Machine-learning estimates, not calculations

At the surrogate r2SCAN+rVV10 level, the orthorhombic BeSiN2(100)/orthorhombic Li2PdO2(001) interface shows a work per unit area to separate the interface into two free surfaces of 1.57 J m-2.
At the surrogate r2SCAN+rVV10 level, the α-Ta(111)/cubic Na2S(111) interface (remark: this method failed a lab check: work of separation) shows a work per unit area to separate the interface into two free surfaces of 1.73 J m-2.
According to surrogate r2SCAN+rVV10, P63/mmc Co(10-10) on Im-3m Cr(111) has a work per unit area to separate the interface into two free surfaces of 4.33 J m-2.
According to surrogate r2SCAN+rVV10, C2/m Ni3Sn4(100) on P4/nmm BiOCl(001) (remark: this method failed a lab check: work of separation) has a work per unit area to separate the interface into two free surfaces of 0.87 J m-2.
At the surrogate r2SCAN+rVV10 level, the β-W(110)/tetragonal V8N(100) interface shows a work per unit area to separate the interface into two free surfaces of 5.59 J m-2.
According to surrogate r2SCAN+rVV10, the tetragonal SnO(001)/tetragonal CdZnTe2(001) [zincblende (100)] interface has a work per unit area to separate the interface into two free surfaces of 0.28 J m-2.
At the surrogate r2SCAN+rVV10 level, the monoclinic Pt5Se4(001)/hexagonal ZrB2(10-11) interface shows a work per unit area to separate the interface into two free surfaces of 2.39 J m-2.
At the surrogate r2SCAN+rVV10 level, the Sc(0001)/CeO2(111) (fluorite structure) interface (remark: this method failed a lab check: a work of adhesion's change between two substrates) shows a reversible work per unit area to separate the interface into two free surfaces of 3.46 J m-2.
According to surrogate r2SCAN+rVV10, Fd-3m ZrMo2(100) on Pm-3m AuZn(111) has a work per unit area to separate the interface into two free surfaces of 3.72 J m-2.
According to surrogate r2SCAN+rVV10, the orthorhombic CaAg(010)/cubic LaN(100) interface (remark: this method failed a lab check: work of separation) has a work per unit area to separate the interface into two free surfaces of 0.78 J m-2.
According to surrogate r2SCAN+rVV10, P4/mmm BaNb4O6(100) on Fm-3m RbI(100) (remark: this method failed a lab check: work of separation) has a work per unit area to separate the interface into two free surfaces of 0.44 J m-2.
At the surrogate r2SCAN+rVV10 level, the cubic CaF2(110)/loellingite FeAs2(010) interface shows a work per unit area to separate the interface into two free surfaces of 0.29 J m-2.
According to surrogate r2SCAN+rVV10, the hexagonal Sr(10-10)/bcc Na(100) interface has a work per unit area to separate the interface into two free surfaces of 0.53 J m-2.
According to surrogate r2SCAN+rVV10, P63/mmc RhTe(10-10) on Pm-3m YZn(100) has a work per unit area to separate the interface into two free surfaces of 2.79 J m-2.
According to surrogate r2SCAN+rVV10, the Li(110)/LaInO3(001) (orthorhombic perovskite structure) interface (remark: this method failed a lab check: a work of adhesion's change between two substrates) has a reversible work per unit area to separate the interface into two free surfaces of 2.81 J m-2.
According to surrogate r2SCAN+rVV10, the tetragonal CrO2(110)/tetragonal CuGaS2(101) interface (remark: this method failed a lab check: work of separation) has a work per unit area to separate the interface into two free surfaces of 0.87 J m-2.
At the surrogate r2SCAN+rVV10 level, P4/mmm FePt(100) on I4/mmm TiGa3(112) shows a work per unit area to separate the interface into two free surfaces of 3.91 J m-2.
At the surrogate r2SCAN+rVV10 level, the Mo(110)/TiSi2(001) (C49 structure) interface (remark: this method has passed no lab check, and failed one on pairs that react) shows a reversible work per unit area to separate the interface into two free surfaces of 4.07 J m-2.
At the surrogate r2SCAN+rVV10 level, the cubic TmAu(111)/hexagonal V2AlC(0001) interface shows a work per unit area to separate the interface into two free surfaces of 3.21 J m-2.
At the surrogate r2SCAN+rVV10 level, the hexagonal Hf(10-11)/monoclinic ZrTe3(001) interface shows a work per unit area to separate the interface into two free surfaces of 2.3 J m-2.
According to surrogate r2SCAN+rVV10, the hexagonal Zn(0001)/tetragonal Nb5Se4(110) interface has a work per unit area to separate the interface into two free surfaces of 1.04 J m-2.
According to surrogate r2SCAN+rVV10, the monoclinic TaAs2(20-1)/α-Ti3AlC2(0001) interface has a work per unit area to separate the interface into two free surfaces of 4 J m-2.
At the surrogate r2SCAN+rVV10 level, the cubic TiC(100)/cubic ZrRh3(110) interface shows a work per unit area to separate the interface into two free surfaces of 3.49 J m-2.
At the surrogate r2SCAN+rVV10 level, the hexagonal ZnO(10-10)/enargite-type Cu3PSe4(110) interface shows a work per unit area to separate the interface into two free surfaces of 0.67 J m-2.